Predictions of a model fitted to DFT for known or invented materials

| Crystal | Space group | Theory | Electronic DOS at the Fermi energy [per eV per atom] |
|---|---|---|---|
| PdGa2 | C2/m | ML-r²SCAN | 0.267 |
| UNiAs | F-43m | ML-r²SCAN | 0.426 |
| Sc3Zn2Si3 | Cmcm | ML-r²SCAN | 0.489 |
| BaAuLiSn2 | Pc | ML-r²SCAN | 0.327 |
| MnCo20Al2B6 | F-43m | ML-r²SCAN | 0.80 |
| MgAu6Sn | P4/mmm | ML-r²SCAN | 0.325 |
| Sr4Mg3In | P4/mmm | ML-r²SCAN | 0.74 |
| CaPt4Ag | F-43m | ML-r²SCAN | 0.475 |
| YCoSn4Ga | P4/mmm | ML-r²SCAN | 0.385 |
| Sr3Ir4Si4 | I-43m | ML-r²SCAN | 0.496 |
| TlCoFeSe3 | P21/m | ML-r²SCAN | 0.177 |
| BaHf5As6 | C2/m | ML-r²SCAN+rVV10 | 0.346 |
| Ni3Rh3Ru2 | C2/m | ML-r²SCAN | 1.15 |
| LaAgGa | C2/m | ML-r²SCAN | 0.603 |
| ScPd14In | P4/mmm | ML-r²SCAN | 0.99 |
| HfSc8Ta3Co12 | P1 | ML-r²SCAN | 0.381 |
| Cu2Ni3S4 | P321 | ML-r²SCAN+rVV10 | 0.342 |
| Ce2BiW9N4 | R-3c | ML-r²SCAN | 0.563 |
| Ca6Sc3Ga2Au7 | P-3m1 | ML-r²SCAN | 0.551 |
| Al27Zn10Fe15Sb18 | R3m | ML-r²SCAN | 0.193 |
| Y2Au3ZnSn4 | P-4m2 | ML-r²SCAN | 0.230 |
| MgRh3Zn4 | P4/mmm | ML-r²SCAN | 0.248 |
| Ta7Mo | Im-3m | ML-r²SCAN | 1.15 |
| As4Pt3 | I-43d | ML-r²SCAN | 0.181 |
| CoVCr | Imma | ML-r²SCAN | 0.75 |
| Ti3Mo2Zn | P4/mmm | ML-r²SCAN | 1.08 |
| Ba2AgAu3Zn4 | P-4m2 | ML-r²SCAN | 0.442 |
| Ga14AlWO24 | P1 | ML-r²SCAN | 0.0375 |
| MgCoZn2 | P4/mmm | ML-r²SCAN | 0.283 |
| MgRhSe | Pnma | ML-r²SCAN | 0.450 |
| V3Mn4 | R-3 | ML-r²SCAN | 0.526 |
| Nb3V2N6 | P63/mcm | ML-r²SCAN | 0.337 |